{"compound": "In0.4375Ga0.5625As/InAs on In0.625Al0.375As(001)", "method": "ML-HSE06 + spin-orbit coupling", "remark": "this method failed a lab check", "hole barrier from the first layer into the second [eV]": -0.06}
{"compound": "Sr6ScAl(BO3)6", "space_group": "R-3", "method": "ML-DFT (r2SCAN)", "electronic permittivity": 3.06}
{"compound": "orthorhombic CsC4", "space_group": "Immm", "method": "ML-r²SCAN+rVV10, quasi-harmonic to first order", "mean linear thermal expansion at 300 K by r2SCAN [10⁻⁶/K]": 18.9}
{"compound": "RuS2", "space_group": "Pa-3", "system": "F on S's site, in the growth that favours it most", "method": "ML-r²SCAN with HSE06 band edges", "remark": "further charges may be stable", "formation energy with Fermi level in mid gap [eV]": 1.03}